# Neural-network predictions for known or invented materials

- Fe16Ga6V2O37 (P-1, #2): ML-r2SCAN+U density 5.20 g/cm³
- SnIr2Rh3 (P4/mmm, #123): ML-r²SCAN universal anisotropy index 0.33
- C22H18O8Zn (C2): ML-r2SCAN+SOC valence spin splitting 0.01 meV
- Mg2ZnSnO4 (P21): ML-r2SCAN+rVV10 volume 13.3 Å³/atom
- Pt2SnZnSe2S4 (P-1, #2): ML-r2SCAN+rVV10 volume 21.3 Å³/atom
- ScBi2YO6 (P2_1/c, #14): ML-r2SCAN shifted to the HSE06 gap onset of direct absorption at 1 per μm 4.18 eV
- Pd5Co3 (P-3m1, #164): ML-r²SCAN largest atomic moment 2.26 μB
- Al5Zr3B2 (P4/mbm, #127): ML-r²SCAN least unscreened plasma energy over polarisations 2.50 eV
- triple perovskite Nb2NiBa3O9, (01-12) facet, from the bulk band edges: ML-HSE06 electron affinity 1.92 eV
- ZnCuF5 (Immm, #71): ML-r2SCAN+U shifted to the HSE06 gap direct absorption at 589 nm 0.0 per μm
- Rb2CaSbH (P21/m): ML-r2SCAN+rVV10 shifted to the HSE06 gap refractive index at long wavelengths 2.31
- GaAlAg2Te4 (I-42m, #121): ML-r2SCAN+rVV10 estimated least direct gap slope with log volume -2.94 eV